Estimates from a network trained on simulations for real and hypothetical materials (not calculations)

1. orthorhombic Se4SrTm2 [Pnma]: ML-GW (G0W0 from r²SCAN) (remark: 4f levels left out) predicted band gap 2.89 eV
2. trigonal Ag18Nb3S10Te3 [P3m1]: ML-DFT-HSE06 predicted band gap 0.00 eV
3. monoclinic Ca2O8Tc3 [C2/m]: ML-DFT-HSE06 predicted band gap 2.89 eV
4. LiNbTcN3 [P63mc]: ML-DFT-HSE06 predicted band gap 0.19 eV
5. monoclinic C12H16AgN4O4 [P2_1/c]: ML-DFT-HSE06 predicted band gap 3.61 eV
6. monoclinic K2NaNpSe4 [P2/m]: ML-DFT-HSE06 predicted band gap 1.14 eV
7. RhNi3SbTe [P-43m]: ML-DFT-HSE06 predicted band gap 0.00 eV
8. rhombohedral Al2GdHO8SSn2 [R-3]: ML-evGW0 predicted band gap 4.95 eV
9. tetragonal NdRu2Si2 [I4/mmm]: ML-DFT-HSE06 (remark: 4f levels left out) predicted band gap 0.00 eV
10. rhombohedral HfHgSc2Se6 [R3]: ML-DFT-HSE06 predicted band gap 1.49 eV
11. monoclinic O6Sb2Te [P2_1]: ML-DFT-HSE06 predicted band gap 3.68 eV
12. tetragonal AgRh2Y3 [P4/mmm]: ML-DFT-HSE06 predicted band gap 0.00 eV
13. orthorhombic Ac6FeMn7Se24Sr2 [Amm2]: ML-DFT-HSE06 predicted band gap 0.00 eV
14. triclinic AlGaMnTe4 [P-1]: ML-HSE06+D3 predicted band gap 1.39 eV
15. tetragonal BaGe2P2 [P4_2mc]: ML-DFT-HSE06 predicted band gap 1.17 eV
16. orthorhombic Ag2PbTe3 [Imm2]: ML-DFT-HSE06 predicted band gap 0.00 eV
17. GaVO4 [P3121]: ML-DFT-HSE06 predicted band gap 5.09 eV
18. Zn2PdBr6 [Immm]: ML-G0W0 with spin-orbit coupling predicted band gap 3.18 eV
19. monoclinic Ba3Br8Ra9Se8 [Pc]: ML-DFT-HSE06 predicted band gap 3.36 eV
20. hexagonal Cl3CsMg [P6_3/mmc]: ML-DFT-HSE06 predicted band gap 6.67 eV
21. monoclinic AlBr2F [C2/c]: ML-DFT-HSE06 predicted band gap 5.38 eV
22. orthorhombic Bi2PbSn7Te6 [F222]: ML-G0W0 with spin-orbit coupling predicted band gap 0.26 eV
23. Na5TiAs3 [P21/c]: ML-DFT-HSE06 predicted band gap 1.54 eV
24. orthorhombic HfNb2O7 [Pnma]: ML-DFT-HSE06 predicted band gap 4.18 eV
25. triclinic AcB2K3O6 [P-1]: ML-DFT-HSE06 predicted band gap 4.90 eV
26. ScAu3N4 [Cmc21]: ML-DFT-HSE06 predicted band gap 1.30 eV
27. Li2BiTaO6 [R3]: ML-DFT-HSE06 predicted band gap 3.09 eV
28. monoclinic NiO2TeZn2 [P2_1/m]: ML-DFT-HSE06 predicted band gap 0.66 eV
29. monoclinic BF7Sn2 [P2_1/c]: ML-DD-r²SCANH predicted band gap 7.46 eV
30. hexagonal MgNa2Si [P-62c]: ML-DFT-HSE06 predicted band gap 0.24 eV
31. Rb8AuI4Cl3 [P-1]: ML-DFT-HSE06 predicted band gap 4.31 eV
32. hexagonal LiN3Ta2 [P6_3/mcm]: ML-DFT-HSE06 predicted band gap 0.00 eV